Estimated by a model fitted to DFT

When a cubic KZnF₃(110)/antifluorite K₂Te(110) stack is calculated with ML-r²SCAN+rVV10, the work of separation is 0.7 J/m². When P63/mmc Ru(10-11) on Pm-3m YbHg(110) is calculated with ML-r²SCAN+rVV10, the work of separation is 3.2 J/m². When Re(0001) on a Pd₂Si(0001) (Fe2P structure) substrate is calculated with ML-r²SCAN+rVV10 (remark: this method has passed no lab check, and failed one on pairs that react), the work of separation is 3.6 J/m². We ran ML-r²SCAN+rVV10 on Co(0001) on an Al-ended Ta₂AlC(0001) (211 MAX structure) substrate (remark: this method has passed no lab check, and failed one on pairs that react) and found that its work of separation is 3.9 J/m².